# Output of a DFT surrogate for possibly hypothetical materials (not first-principles results)

an ML model of a dielectric-dependent hybrid + spin-orbit coupling predicts that the KxNa1−xTaO3 (x = 0.5)–KTaxNb1−xO3 (x = 0.75) heterointerface on PrScO3(001) (remark: this method failed a lab check) has a band offset VBM(first layer) − VBM(second layer) of -0.04 eV. an ML model of a dielectric-dependent hybrid + spin-orbit coupling predicts that the BiAlxSc1−xO3 (x = 0.5)–SrZrxHf1−xO3 (x = 0.75) heterointerface on NaTa0.75Nb0.25O3(001) (remark: this method failed a lab check) has a band offset VBM(first layer) − VBM(second layer) of 1.17 eV. an ML model of a dielectric-dependent hybrid + spin-orbit coupling gives the β-Al0.25In0.25Ga1.5O3–β-Al1.5In0.25Ga0.25O3 heterointerface on β-Al0.75Ga1.25O3(001) (remark: this method failed a lab check) a band offset VBM(first layer) − VBM(second layer) of 0.32 eV. an ML model of a dielectric-dependent hybrid + spin-orbit coupling gives the PbHfxTi1−xO3 (x = 0.25)–Ba0.5Pb0.5Hf0.5Ti0.5O3 heterointerface on CaZrO3(001) (remark: this method failed a lab check) a band offset VBM(first layer) − VBM(second layer) of 0.37 eV. an ML model of a dielectric-dependent hybrid + spin-orbit coupling predicts that the β-(InxGa1−x)2O3 (x = 0.25)–β-AlxIn1−xGaO3 (x = 0.5) heterointerface on β-Ga2O3(−201) (remark: this method failed a lab check) has a band offset VBM(first layer) − VBM(second layer) of -0.08 eV. an ML model of a dielectric-dependent hybrid + spin-orbit coupling gives the KTaO3–La0.5Bi0.5In0.5Lu0.5O3 heterointerface on KTaO3(001) (remark: this method failed a lab check) a band offset VBM(first layer) − VBM(second layer) of -1.05 eV. an ML model of a dielectric-dependent hybrid + spin-orbit coupling predicts that the KxAg1−xNbO3 (x = 0.5)–BiAlO3 heterointerface on PbSn0.5Ti0.5O3(001) (remark: this method failed a lab check) has a band offset VBM(first layer) − VBM(second layer) of -0.13 eV. an ML model of a dielectric-dependent hybrid + spin-orbit coupling predicts that the CaxPb1−xSnO3 (x = 0.5)–La0.5Bi0.5Sc0.5Lu0.5O3 heterointerface on La0.5Bi0.5Sc0.5Lu0.5O3(001) (remark: this method failed a lab check) has a band offset VBM(first layer) − VBM(second layer) of -0.18 eV. an ML model of a dielectric-dependent hybrid + spin-orbit coupling predicts that the SrHfxTi1−xO3 (x = 0.75)–BaxSr1−xHfO3 (x = 0.5) heterointerface on SrHf0.75Ti0.25O3(001) (remark: this method failed a lab check) has a band offset VBM(first layer) − VBM(second layer) of 0.18 eV. an ML model of a dielectric-dependent hybrid + spin-orbit coupling predicts that the CaxPb1−xHfO3 (x = 0.5)–SrGeO3 heterointerface on SrTiO3(001) (remark: this method failed a lab check) has a band offset VBM(first layer) − VBM(second layer) of 1.06 eV. an ML model of a dielectric-dependent hybrid + spin-orbit coupling gives the SrHfxGe1−xO3 (x = 0.75)–LaGaO3 heterointerface on K0.5Na0.5TaO3(001) (remark: this method failed a lab check) a band offset VBM(first layer) − VBM(second layer) of -0.38 eV. an ML model of a dielectric-dependent hybrid + spin-orbit coupling predicts that the β-Al0.75In0.5Ga0.75O3–β-AlGaO3 heterointerface on β-Ga2O3(010) (remark: this method failed a lab check) has a band offset VBM(first layer) − VBM(second layer) of 0.05 eV.